Sc2TiPd3 [P4/mmm, no. 123]
functional: ML-r2SCAN
ε″ (interband, 1.5 eV): 12.5

Mg3Si2 [C2/c, no. 15]
functional: ML-r2SCAN
ε″ (interband, 1.5 eV): 22.1

NiTl2Te4 [Cm, no. 8]
functional: ML-r2SCAN+rVV10
ε″ (interband, 1.5 eV): 21.5

Os7B3 [P6_3mc, no. 186]
functional: ML-r2SCAN
ε″ (interband, 1.5 eV): 42.7

ThCr9Si4 [I4/mcm, no. 140]
functional: ML-r2SCAN
ε″ (interband, 1.5 eV): 31.0

Mg4Mo3Ni [Pmmm, no. 47]
functional: ML-r2SCAN
ε″ (interband, 1.5 eV): 30.0

HfTi4In [Cmmm, no. 65]
functional: ML-r2SCAN
ε″ (interband, 1.5 eV): 30.4

SmIr2 [Fd-3m]
functional: ML-r2SCAN
ε″ (interband, 1.5 eV): 50.8

BaMg5Ga5Au [R-3m, no. 166]
functional: ML-r2SCAN
ε″ (interband, 1.5 eV): 31.4

Ba4YIn5Ga6Ni8 [P4/mmm, no. 123]
functional: ML-r2SCAN
ε″ (interband, 1.5 eV): 21.5

RaLaMn2O6 [P4/mmm, no. 123]
functional: ML-r2SCAN+U
ε″ (interband, 1.5 eV): 3.00

Rh2Pt4ZnGa3 [P-4m2, no. 115]
functional: ML-r2SCAN
ε″ (interband, 1.5 eV): 25.8